Surrogate-model predictions

Task: estimate the surrogate r²SCAN+rVV10 result for HfMo₂ (110) grown on RbLaS₂ (10-14) (remark: this method failed a lab check: work of separation).
Answer: W_sep 1.6 J m-2

Q: What does surrogate r²SCAN+rVV10 give for TaNi₃ (001) grown on SiO₂ (101) [P4₁2₁2] (remark: this method failed a lab check: work of separation)?
A: The W_sep is 2.46 J m-2.

Task: estimate the surrogate r²SCAN+rVV10 result for Pm-3m NiAl(111) on P63/mmc NiAs(10-10).
Answer: W_sep 2.56 J m-2

Task: estimate the surrogate r²SCAN+rVV10 result for V₃Ge (100) grown on SrHg (110).
Answer: W_sep 1.86 J m-2

Q: What does surrogate r²SCAN+rVV10 give for LuMg (110) grown on NbIr₃ (100)?
A: The W_sep is 4.82 J m-2.

Q: What does surrogate r²SCAN+rVV10 give for YSe (100) grown on MoB₂ (01-12)?
A: The W_sep is 2.2 J m-2.

Q: What does surrogate r²SCAN+rVV10 give for P63/mmc Mo2GaC(10-10) on Fm-3m HfN(100)?
A: The W_sep is 3.08 J m-2.

Q: What does surrogate r²SCAN+rVV10 give for the Os (0001)/Ti-terminated 312 MAX-structured Ti₃SiC₂ (0001) interface (remark: this method has passed no lab check, and failed one on pairs that react)?
A: The W_sep is 5.7 J m-2.

Q: What does surrogate r²SCAN+rVV10 give for Cu(001) on MoSi2(110) (molybdenum disilicide structure) (remark: this method has passed no lab check, and failed one on pairs that react)?
A: The W_sep is 3.32 J m-2.

Q: What does surrogate r²SCAN+rVV10 give for Pd₇Se₂ (001) grown on Fe₄N (100)?
A: The W_sep is 3.69 J m-2.

Q: What does surrogate r²SCAN+rVV10 give for P63/mcm Sc5Ge3(0001) on P21/m PbTi3O7(001) (remark: this method failed a lab check: work of separation)?
A: The W_sep is 2.56 J m-2.

Q: What does surrogate r²SCAN+rVV10 give for Pa (110) grown on AuSn₄ (010)?
A: The W_sep is 2.3 J m-2.

Q: What does surrogate r²SCAN+rVV10 give for ScSi (010) grown on BiCuS₂ (100) (remark: this method failed a lab check: work of separation)?
A: The W_sep is 2.03 J m-2.

Task: estimate the surrogate r²SCAN+rVV10 result for Tc (10-11) grown on ZnO (11-20) (remark: this method failed a lab check: work of separation).
Answer: W_sep 2.41 J m-2

Q: What does surrogate r²SCAN+rVV10 give for DyH₂ (111) grown on TiSi₂ (001) [Fddd]?
A: The W_sep is 2.14 J m-2.

Q: What does surrogate r²SCAN+rVV10 give for K (110) grown on PdCoO₂ (01-12)?
A: The W_sep is 1.23 J m-2.

Task: estimate the surrogate r²SCAN+rVV10 result for Co₂MnGa (110) grown on Sn (100).
Answer: W_sep 2.3 J m-2

Task: estimate the surrogate r²SCAN+rVV10 result for Pbam Y4C5(010) on Im-3m K(110).
Answer: W_sep 0.85 J m-2

Task: estimate the surrogate r²SCAN+rVV10 result for Fm-3m Ir(110) on Cmcm CaAg(001).
Answer: W_sep 3.16 J m-2

Task: estimate the surrogate r²SCAN+rVV10 result for Ti₂InN (0001) grown on Sr₂NI (0001) (remark: this method failed a lab check: work of separation).
Answer: W_sep 0.73 J m-2

Q: What does surrogate r²SCAN+rVV10 give for Pm-3m SrTl(100) on Fm-3m HfN(100)?
A: The W_sep is 1.43 J m-2.

Q: What does surrogate r²SCAN+rVV10 give for P42/mnm MoO2(001) on Fd-3m Ge(111) (remark: this method failed a lab check: work of separation)?
A: The W_sep is 1.42 J m-2.

Task: estimate the surrogate r²SCAN+rVV10 result for I41/amd TbVO4(110) on P4/nmm AcOBr(001).
Answer: W_sep 0.5 J m-2

Task: estimate the surrogate r²SCAN+rVV10 result for P63/mmc Lu(0001) on Pnma PtSi(100).
Answer: W_sep 4.33 J m-2